Estimates, from a fitted model

compound | ML-estimated average volume per atom [Å³]
SbHg2F7 is 15.56
BaLu2O4 is 15.05
SrLa6OsF12 is 18.60
K2TeC2 is 26.9
ZnAs2HF13 is 12.55
MoH5B6Sb1.6C2Sn0.4 (space group P2_1/c) is 11.67
CeN3Br2 is 21.7
AgBH8C4O8Cl4 is 12.83
C4O4N2Mn4P3 (space group P2_1/c) is 14.32
Li3BiP2O8 is 11.64
In3H15CO6F13 is 10.26
K1.75Na0.25S2O5 (space group P2_1/m) is 17.24
SmCoSn is 21.0
Nd(AlRh)2 is 18.07
C8HF6N2S3Os is 14.93
KSn2P3S12 is 25.2
Li6Ti2O7 is 9.47
CsGe2Br5 is 33.7
BaV0.01P0.99HO4 is 13.54
SmGaNi is 18.84
NaErH8N2F6 (space group Fm-3m) is 8.98
Sm6TeO12 is 14.32
HoCuGe (space group Pnma) is 18.50
Co0.75Ir0.25Br3 is 27.9